{"formula": "GdGa3C3", "sg": "P6_3/mmc", "xc": "ML-DFT (r2SCAN)", "ħω_p [eV]": 1.54}
{"formula": "Ba8PtSi2O14", "sg": "C2/m", "xc": "ML-DFT (r2SCAN)", "me* [m0]": 5.9}
{"formula": "LuCrSO6", "sg": "P-31c", "case": "(0001) facet, from the bulk band edges", "xc": "ML-r²SCAN+U", "E_vac − E_VBM [eV]": 6.52}
{"formula": "MnAlTaO6", "sg": "P4_2nm", "case": "temp. 300 K", "xc": "ML-r²SCAN+U", "κL (isotopically pure) [W/(m·K)]": 13.8}